Formula & Functional & Result \\
\hline
MgS (100)/CaWO$_4$ (112) interface & ML-r²SCAN+rVV10 with HSE06 band edges & valence band lineup (MgS measured from CaWO$_4$) 2.60 eV \\
ThS$_2$ (011)/CsICl$_2$ (11$\bar{2}$0) interface & ML-r²SCAN+rVV10 with HSE06 band edges & valence band lineup (ThS$_2$ measured from CsICl$_2$) 1.02 eV \\
Mg$_2$Si (110)/BaO (100) interface & ML-r²SCAN+rVV10 with HSE06 band edges & valence band lineup (Mg$_2$Si measured from BaO) 2.78 eV \\
tetragonal BaTiO$_3$ (110)/AgAlSe$_2$ (101) interface & ML-r²SCAN+rVV10 with HSE06 band edges & valence band lineup (BaTiO$_3$ measured from AgAlSe$_2$) -2.43 eV \\